Machine-learning estimates, not calculations

crystal  theory  remark  work of separation [J/m²]
NiMnSb (111) [F4̄3m] with a ScPt (111) [Pm3̄m] overlayer  estimated r²SCAN+rVV10  -  3.11
RuAl (110) on rutile-type SiO₂ (100)  estimated r²SCAN+rVV10  this method failed a lab check: a work of adhesion's change between two substrates  0.5
Pm-3m HfIr3(100) on Fm-3m Cs2TeBr6(100)  estimated r²SCAN+rVV10  this method failed a lab check: work of separation  0.53
Cd(0001) on Sc-ended ScB2(0001) (aluminium diboride structure)  estimated r²SCAN+rVV10  this method has passed no lab check, and failed one on pairs that react  2.15
Sr (111) on Nb₂C (011̄1)  estimated r²SCAN+rVV10  this method has passed no lab check, and failed one on pairs that react  1.75
ZrSe₃ (001) [P2₁/m] with a FeRh (110) [Pm3̄m] overlayer  estimated r²SCAN+rVV10  this method failed a lab check: work of separation  1.89
K₂O (111) [Fm3̄m] with a Pd₄Se (001) [P4̄2₁c] overlayer  estimated r²SCAN+rVV10  this method failed a lab check: work of separation  1.17
BeO (101̄0) [P6₃mc] with a W (111) [Im3̄m] overlayer  estimated r²SCAN+rVV10  this method failed a lab check: work of separation  1.2